Machine-learning estimates, not calculations

1. ordered Hf0.5Zr0.5O2 (No. 7), In-Be pair (In_{Hf}–Be_{Hf}), ordered alloy structure: ML-HSE06 hybrid DFT binding energy (positive if they attract) (Be_Hf(-2) + In_Hf(-1) → Be_Hf–In_Hf(-3)) -0.05 eV
2. monoclinic Ga2O3, Co-Zr pair (Co_{i}–Zr_{Ga}): ML-predicted HSE06 hybrid DFT (remark: shallow levels aren't counted) transition level above valence band (+2/0) 4.16 eV
3. C (No. 227), Fe-Sb pair (Fe_{i}–Sb_{C}): ML-estimated HSE06 hybrid DFT (remark: shallow levels aren't counted) transition level above valence band (+1/0) 3.02 eV
4. tetragonal SrTiO3, Se-Cd pair (Se_{O}–Cd_{Sr}): ML-estimated HSE06 hybrid DFT binding energy (positive if they attract) (Fermi level at mid-gap) 0.38 eV
5. wurtzite AlN (P63mc), Nb on Al's site next to interstitial vanadium (V, which isn't a vacancy): ML-predicted HSE06 hybrid DFT binding energy (positive if they attract) (Nb_Al(0) + vanadium_i(0) → Nb_Al–vanadium_i(0)) 1.46 eV
6. CoSi2 (Fm-3m), Mg migration by the vacancy mechanism, fluorite-type, on Si's site, paired with a vacancy of Si: ML-estimated r2SCAN meta-GGA migration barrier 2.06 eV
7. c-Si, Cr-Pt pair (Cr_{i}–Pt_{Si}): ML-HSE06 hybrid DFT (remark: shallow levels aren't counted) transition level above valence band (+1/0) 0.36 eV
8. polar orthorhombic HfO2 (No. 29), Y-P pair (Y_{Hf}–P_{Hf}): estimated HSE06 hybrid DFT binding energy (positive if they attract) (P_Hf(+1) + Y_Hf(+1) → P_Hf–Y_Hf(+2)) 0.62 eV
9. monoclinic ZrO2, H-S pair (H_{i}–S_{O}): ML-estimated HSE06 hybrid DFT binding energy (positive if they attract) (S_O(+6) + H_i(+1) → S_O–H_i(+7)) -0.68 eV
10. SnO (P4/nmm), Pd migration by the interstitial mechanism, tetragonal, charge +2: ML-r2SCAN meta-GGA migration barrier 0.88 eV
11. zinc-blende GaAs (No. 216), Cl-B pair (Cl_{As}–B_{Ga}): ML-predicted HSE06 hybrid DFT (remark: shallow levels aren't counted) transition level above valence band (+2/0) 0.87 eV
12. bixbyite Y2O3, O-Na pair (O_{i}–Na_{Y}): estimated HSE06 hybrid DFT binding energy (positive if they attract) (Fermi level at mid-gap) -1.1 eV
13. α-GaN, Ga-Cr pair (Ga_{i}–Cr_{i}): ML-estimated HSE06 hybrid DFT (remark: shallow levels aren't counted) transition level above valence band (+3/+2) 1.81 eV
14. rhombohedral LaAlO3 (No. 167), vacancy-In pair (V_{Al}–In_{La}): surrogate HSE06 hybrid DFT binding energy (positive if they attract) (In_La(0) + v_Al(-1) → In_La–v_Al(-1)) 0.39 eV
15. cubic ZnSe, Cl-C pair (Cl_{i}–C_{Se}): ML-predicted HSE06 hybrid DFT (remark: shallow levels aren't counted) transition level above valence band (+1/0) 0.28 eV
16. CaF2 (No. 225), vacancy-C pair (V_{Ca}–C_{Ca}): ML-HSE06 hybrid DFT binding energy (positive if they attract) (C_Ca(0) + v_Ca(-2) → C_Ca–v_Ca(-2)) 0.59 eV